In place of calculations or measurements, all entries below give a machine-learned model's estimate of what the named method would yield. Some random noise has been added.

The short answer is that the ML-HSE06 binding energy (positive if they attract) (between neutral defects) for substitutional vanadium on the Ga site complexed with a Ta interstitial defect in IGZO (InGaZnO4) (P2/m, #10, an ordered alloy) is 0.2 eV.
Density functional theory with ML-HSE06 puts the complex binding energy (positive if bound) for neutral defects for the selenium–hydrogen complex (Se_O–H_i) in wurtzite beryllium oxide at -0.2 eV.
Question: For the Li–Si complex (Li$_{\mathrm{i}}$–Si$_{\mathrm{Al}}$) in wurtzite aluminum nitride, what is the pair binding energy (neutral defects, energy released on pairing) in ML-HSE06? Answer: 0.8 eV.
The predicted complex binding energy (neutral defects, isolated defects minus complex) for S<sub>O</sub>-V<sub>O</sub> in ZnO, using ML-HSE06, is -0.3 eV.
According to ML-HSE06, the association energy (isolated defects minus complex) for neutral defects for silver in an interstitial position next to calcium replacing gallium (Ag_i–Ca_Ga) in beta-gallium oxide (C2/m) equals 3.89 eV.
If ML-HSE06 is used for Na_i-Zr_i in monoclinic ZnGaInO4 (P2/m, an ordered alloy), the resulting binding energy (positive = bound) for neutral defects is -0.2 eV.
With the ML-HSE06 functional, the E_bind (neutral pair from neutral constituents, positive means attraction) for substitutional P on the O site next to substitutional Si on the O site (P_O–Si_O) in α-quartz germania works out to 1.7 eV.
Evaluating the pairing energy (positive means attraction) for neutral defects for C on O's site next to In on Mg's site in MgO (Fm-3m) with ML-HSE06 gives 5.61 eV.
